CsLi<sub>2</sub>Cd<sub>2</sub>HBr<sub>8</sub> [R3, rhombohedral] was studied in ML-r2SCAN+rVV10, where its ΔE(VB1–VB2) equals 0.005 eV.
ordered Mg<sub>0.75</sub>Hg<sub>0.25</sub>Se [Pmn2<sub>1</sub>, orthorhombic] was studied in ML-r2SCAN meta-GGA, where its ΔE(VB1–VB2) equals 0.001 eV.
Within ML-r2SCAN+rVV10, RbNa<sub>2</sub>TeCl [Cmcm, orthorhombic] is found to have a ΔE(VB1–VB2) of 0.043 eV.
Within ML-r2SCAN+rVV10, Ag2HgSnSe2S2 [Fmm2] is found to have a ΔE(VB1–VB2) of 0.015 eV.
C₂H₆AlCl₃Se [Pbcm, no. 57] was studied in ML-r2SCAN+rVV10, where its ΔE(VB1–VB2) equals 0.001 eV.
CsBa<sub>2</sub>LuF<sub>8</sub> [I-4m2, tetragonal] was studied in ML-r2SCAN meta-GGA, where its ΔE(VB1–VB2) equals 0.002 eV.
Ca<sub>2</sub>MnS<sub>6</sub>O<sub>15</sub> [Pbca, orthorhombic] was studied in ML-r2SCAN meta-GGA, where its ΔE(VB1–VB2) equals 0.000 eV.
Within ML-r2SCAN+rVV10, RbTl<sub>2</sub>LaCl<sub>6</sub> [R3, rhombohedral] is found to have a ΔE(VB1–VB2) of 0.208 eV.
Within ML-r2SCAN+rVV10, PbPoO3 [R3c] is found to have a ΔE(VB1–VB2) of 0.331 eV.
MoBO₃ [R3̄c, no. 167] was studied in ML-r2SCAN meta-GGA, where its ΔE(VB1–VB2) equals 0.040 eV.
Within ML-r2SCAN+rVV10, Fr<sub>16</sub>CsKRb<sub>3</sub>Na<sub>3</sub>Sb<sub>8</sub> [P-6m2, hexagonal] is found to have a ΔE(VB1–VB2) of 0.005 eV.
Within ML-r2SCAN+rVV10, Rb<sub>3</sub>KCd<sub>2</sub>Br<sub>8</sub> [P-3m1, trigonal] is found to have a ΔE(VB1–VB2) of 0.001 eV.
Within ML-r2SCAN meta-GGA, NaAlCrO<sub>5</sub> [C2/c, monoclinic] is found to have a ΔE(VB1–VB2) of 0.179 eV.
Within ML-r2SCAN+rVV10, Cs<sub>2</sub>HfAg<sub>2</sub>Se<sub>4</sub> [C2/m, monoclinic] is found to have a ΔE(VB1–VB2) of 0.426 eV.
Within ML-r2SCAN meta-GGA, K<sub>3</sub>Li<sub>10</sub>Be<sub>6</sub>B<sub>11</sub>O<sub>29</sub> [C2/c, monoclinic] is found to have a ΔE(VB1–VB2) of 0.001 eV.
Within ML-r2SCAN meta-GGA, Cs<sub>3</sub>NbO(AsO<sub>4</sub>)<sub>2</sub> [P2<sub>1</sub>/c, monoclinic] is found to have a ΔE(VB1–VB2) of 0.000 eV.
ordered In<sub>0.5</sub>Al<sub>0.5</sub>Se [C2/c, monoclinic] was studied in ML-r2SCAN+rVV10, where its ΔE(VB1–VB2) equals 1.147 eV.
Within ML-r2SCAN meta-GGA, Ca(GaH<sub>4</sub>)<sub>2</sub> [Fddd, orthorhombic] is found to have a ΔE(VB1–VB2) of 0.086 eV.
N12H10Zn2O6 [C2/c] was studied in ML-r2SCAN+rVV10, where its ΔE(VB1–VB2) equals 0.003 eV.
C<sub>20</sub>H<sub>12</sub>Zn<sub>3</sub>Cl<sub>2</sub>O<sub>12</sub> [P-1, triclinic] was studied in ML-r2SCAN+rVV10, where its ΔE(VB1–VB2) equals 0.015 eV.
Li<sub>2</sub>TlBr<sub>3</sub> [P2/c, monoclinic] was studied in ML-r2SCAN+rVV10, where its ΔE(VB1–VB2) equals 0.158 eV.
Within ML-r2SCAN meta-GGA, RbPaTeO<sub>6</sub> [Imma, orthorhombic] is found to have a ΔE(VB1–VB2) of 0.088 eV.
Within ML-r2SCAN+rVV10, Sr2CaTe3 [P-3m1] is found to have a ΔE(VB1–VB2) of 0.002 eV.
Within ML-r2SCAN+rVV10, C<sub>8</sub>H<sub>8</sub>Cl<sub>2</sub>N<sub>4</sub>Pd [P-1, triclinic] is found to have a ΔE(VB1–VB2) of 0.059 eV.
Within ML-r2SCAN meta-GGA, Cs3K3Pd2F10 [Cmc21] is found to have a ΔE(VB1–VB2) of 0.000 eV.
Cs<sub>2</sub>Ba<sub>4</sub>AcBiF<sub>16</sub> [I-4m2, tetragonal] was studied in ML-r2SCAN meta-GGA, where its ΔE(VB1–VB2) equals 1.201 eV.
NH<sub>3</sub>SiH<sub>3</sub> [Cmc2<sub>1</sub>, orthorhombic] was studied in ML-r2SCAN+rVV10, where its ΔE(VB1–VB2) equals 0.069 eV.
C<sub>4</sub>H<sub>4</sub>CuN<sub>2</sub>O<sub>4</sub>Ir [P2/m, monoclinic] was studied in ML-r2SCAN+rVV10, where its ΔE(VB1–VB2) equals 0.019 eV.
RbMgAlP<sub>2</sub> [P2/c, monoclinic] was studied in ML-r2SCAN meta-GGA, where its ΔE(VB1–VB2) equals 0.025 eV.
Within ML-r2SCAN meta-GGA, Na<sub>3</sub>Li<sub>3</sub>La<sub>2</sub>O<sub>7</sub> [Cmce, orthorhombic] is found to have a ΔE(VB1–VB2) of 0.001 eV.
Within ML-r2SCAN+rVV10, Cu<sub>2</sub>AuPN<sub>4</sub> [I-4, tetragonal] is found to have a ΔE(VB1–VB2) of 0.212 eV.
Within ML-r2SCAN meta-GGA, CdBeF<sub>4</sub> [I-4m2, tetragonal] is found to have a ΔE(VB1–VB2) of 0.014 eV.